Compound	Symmetry	Method	Threshold energy for direct absorption of 1 per micrometer [eV]
PtMo2Se6	C2	ML-r2SCAN+rVV10 shifted to the HSE06 gap	1.32